## CoSe2O6F2 (P-3)
ML-r2SCAN+U+rVV10 results
hole effective mass: 10.5 m0

## magnesium orthostannate (I4/mmm), In dopant on a Sn site, at the defect's most favorable μ limit
ML-r2SCAN with HSE06 band edges results
remark: further charges may be stable
formation energy (E<sub>F</sub> = E<sub>g</sub>/2): 0.76 eV

## GaInSrTe<sub>4</sub> (P4/nbm)
ML-HSE06 results
ε<sub>inf</sub>: 7.77

## silicon zirconium oxynitride glass (Si<sub>0.96</sub>Zr<sub>0.04</sub>O<sub>1.405</sub>N<sub>0.396</sub>)
ML-r²SCAN results
remark: a learned potential made the glass
static relative permittivity: 5.10

## Ir<sub>6</sub>N<sub>5</sub>O(131) (C2/m)
ML-r²SCAN results
r²SCAN ΔE<sub>ads</sub>(H): -0.78 eV

## Se<sub>0.66</sub>In<sub>0.19</sub>Ge<sub>0.15</sub> glass
ML-r2SCAN+rVV10 results
remark: a learned potential made the glass
material density: 4.85 g/cc

## TmAl3MoS8 (Cmcm), (001) surface
an ML model of the study of adsorption in HSE06 (starting from r2SCAN's structures) results
E<sub>ads</sub> of CO (HSE06): -0.66 eV

## HfO<sub>4</sub>Pt(111) (Im-3m)
ML-r²SCAN results
surface energy per unit area: 1.43 J/m2

## CsCuO(100)/InAs(110)
ML-r2SCAN+rVV10 with HSE06 band edges results
valence band offset E<sub>v</sub>(CsCuO) − E<sub>v</sub>(InAs): -0.03 eV

## LaGe on ZnS(001)
ML-r2SCAN with HSE06 band edges results
remark: this method failed a lab check
electron Schottky barrier: 0.73 eV

## C<sub>6</sub>Ca<sub>2</sub>GaIr (P-1)
ML-PBEsol+U results
remark: without LO-TO splitting
top zone-centre optical mode: 1782 cm⁻¹

## Al<sub>4</sub>BaGa<sub>3</sub>(11-23) (P6<sub>3</sub>/mmc)
ML-RPBE results
E<sub>ad</sub> of O using RPBE: -1.47 eV

## ZrNi on InP(110)
ML-r²SCAN results
specific interfacial energy: -0.62 J/m2

## Ag<sub>2</sub>Ga<sub>2</sub>Sr (I4/mmm)
ML-r²SCAN results
plasma energy ħω_p: 5.89 eV

## Pt(110)/trigonal La<sub>2</sub>O<sub>3</sub>(01-11), coincidence cell 3
ML-r2SCAN+rVV10 with HSE06 band edges results
remark: this method failed a lab check
electron Schottky barrier: 2.91 eV

## Ca<sub>3</sub>Fe<sub>4</sub>Ga<sub>4</sub>(110) (I-43m)
ML-r²SCAN results
work function Φ: 2.91 eV

## MgO(100)/Bi<sub>2</sub>Te<sub>2</sub>S(0001)
ML-r2SCAN+rVV10 with HSE06 band edges results
valence band offset E<sub>v</sub>(MgO) − E<sub>v</sub>(Bi<sub>2</sub>Te<sub>2</sub>S): -1.08 eV

## Ag(111)/RbErS<sub>2</sub>(10-11)
ML-r2SCAN+rVV10 with HSE06 band edges results
remark: this method failed a lab check; 4f levels left out
electron Schottky barrier: 0.82 eV

## In<sub>2</sub>O<sub>5</sub>Sr<sub>2</sub> (Ima2), N dopant on an O site, at the defect's most favorable μ limit
ML-r2SCAN with HSE06 band edges results
remark: further charges may be stable
formation energy (E<sub>F</sub> = E<sub>g</sub>/2): 2.56 eV

## crystalline Ta<sub>3</sub>WN<sub>4</sub>/a-Al<sub>2</sub>O<sub>3</sub> stack
ML-r²SCAN results
remark: a learned potential made the glass
unrelaxed W<sub>ad</sub>: 1.09 J/m2

## Fm-3m Al(111) on Cmce BaB2Se6(001)
ML-r2SCAN+rVV10 with HSE06 band edges results
remark: this method failed a lab check
electron Schottky barrier: 1.18 eV

## LiCaP (P-6m2)
ML-HSE06 results
estimated band gap: 1.47 eV

## KSn2(PO4)3 (R-3), O vacancy, in the growth that favours it most
ML-r2SCAN with HSE06 band edges results
remark: further charges may be stable
formation energy (E<sub>F</sub> = E<sub>g</sub>/2): 1.40 eV

## non-crystalline Fe<sub>0.68</sub>Zr<sub>0.14</sub>Si<sub>0.13</sub>Ga<sub>0.05</sub>
ML-r²SCAN results
remark: a learned potential made the glass
material density: 7.08 g/cc

## Cu<sub>3</sub>O<sub>6</sub>Y (P2<sub>1</sub>/c), 300 K
ML-r²SCAN results
k<sub>L</sub> (no isotope scattering): 10.1 W/m·K

## Cd2Ge (Pnma), (201) surface
ML-BEEF-vdW, on RPBE's structures results
E<sub>ads</sub>(H) from BEEF-vdW: 0.37 eV

## β-Al1.25In0.5Ga0.25O3/β-AlIn0.5Ga0.5O3 on β-Al0.5In0.5GaO3(010)
an ML model of a dielectric-dependent hybrid + spin-orbit coupling results
remark: this method failed a lab check
conduction band offset E<sub>c</sub>(β-AlIn<sub>0.5</sub>Ga<sub>0.5</sub>O<sub>3</sub>) − E<sub>c</sub>(β-Al<sub>1.25</sub>In<sub>0.5</sub>Ga<sub>0.25</sub>O<sub>3</sub>): -0.33 eV

## double perovskite tricalcium tellurate, Li dopant on a Ca site
ML-HSE06 results
remark: further charges may be stable
E(−/0) - E<sub>VBM</sub>: 0.77 eV

## Li<sub>2</sub>S<sub>6</sub>SrTe<sub>2</sub> (P-1)
ML-r2SCAN+rVV10 results
CBM effective mass: 0.70 m0

## AsGa<sub>2</sub>Te (P-3m1), As-site vacancy
ML-r2SCAN with HSE06 band edges results
remark: further charges may be stable
E(−/0) - E<sub>VBM</sub>: 0.09 eV

## gadolinium oxyselenide (C2/c)
ML-r2SCAN and r2SCAN+rVV10 results
ε<sub>inf</sub>: 5.50

## Si<sub>0.34</sub>Se<sub>0.25</sub>Ge<sub>0.22</sub>S<sub>0.19</sub> glass
ML-r2SCAN+rVV10 results
remark: a learned potential made the glass
formation energy: -0.20 eV/atom